# Properties predicted by machine learning for possibly hypothetical materials

[ML-DFT (r2SCAN)] amorphous (HfO₂)₀.₅₂₈(SiO₂)₀.₃₄₈(Ta₂O₅)₀.₁₂₄ (remark: a learned potential made the glass): low-frequency dielectric constant = 12.0
[ML-DFT (r2SCAN)] amorphous (Al₂O₃)₀.₄₆₁(TiO₂)₀.₄₃₈(Ta₂O₅)₀.₁₀₂ (remark: a learned potential made the glass): low-frequency dielectric constant = 14.4
[ML-DFT (r2SCAN)] amorphous B72Si14Y14 oxide (remark: a learned potential made the glass): low-frequency dielectric constant = 5.63
[ML-DFT (r2SCAN)] amorphous (ZnO)₀.₆₆(WO₃)₀.₁₈(GeO₂)₀.₁₆ (remark: a learned potential made the glass): low-frequency dielectric constant = 12.2
[ML-DFT (r2SCAN)] amorphous Ge₂₇Te₁₂Se₆₁ (remark: a learned potential made the glass): low-frequency dielectric constant = 9.5
[ML-DFT (r2SCAN)] amorphous (SiO₂)₀.₆₂₄(MgO)₀.₃₀₁(Al₂O₃)₀.₀₇₅ (remark: a learned potential made the glass): low-frequency dielectric constant = 6.00
[ML-DFT (r2SCAN)] amorphous (SiO₂)₀.₇₂₈(WO₃)₀.₂₄₆(B₂O₃)₀.₀₂₆ (remark: a learned potential made the glass): low-frequency dielectric constant = 4.98
[ML-DFT (r2SCAN)] amorphous (SnO₂)₀.₆₅₅(Al₂O₃)₀.₂₁₂(ZnO)₀.₀₉₇(SiO₂)₀.₀₃₆ (remark: a learned potential made the glass): low-frequency dielectric constant = 12.4
[ML-DFT (r2SCAN)] amorphous Si78Co15P7 oxide (remark: a learned potential made the glass): low-frequency dielectric constant = 4.35
[ML-DFT (r2SCAN)] amorphous Ge₂₆As₇₄ (remark: a learned potential made the glass): low-frequency dielectric constant = 16.8
[ML-DFT (r2SCAN)] amorphous (Ga₂O₃)₀.₃₇₄(Ta₂O₅)₀.₃₆₅(WO₃)₀.₂₆₁ (remark: a learned potential made the glass): low-frequency dielectric constant = 12.4
[ML-DFT (r2SCAN)] amorphous Ge₂₉Si₂₀Te₂₁Se₃₀ (remark: a learned potential made the glass): low-frequency dielectric constant = 14.5
[ML-DFT (r2SCAN)] amorphous (Ta₂O₅)₀.₃₀₇(ZrO₂)₀.₆₁₄(SiO₂)₀.₀₇₈ (remark: a learned potential made the glass): low-frequency dielectric constant = 19.4
[ML-DFT (r2SCAN)] amorphous (HfO₂)₀.₇₈₈(P₂O₅)₀.₁₂₁(Sc₂O₃)₀.₀₉₁ (remark: a learned potential made the glass): low-frequency dielectric constant = 14.5
[ML-DFT (r2SCAN)] amorphous Ga₂₂Ge₃₃Te₄₅ (remark: a learned potential made the glass): low-frequency dielectric constant = 20.4
[ML-DFT (r2SCAN)] amorphous (P₂O₅)₀.₂₆₆(HfO₂)₀.₄₄₃(ZrO₂)₀.₂₉₁ (remark: a learned potential made the glass): low-frequency dielectric constant = 10.7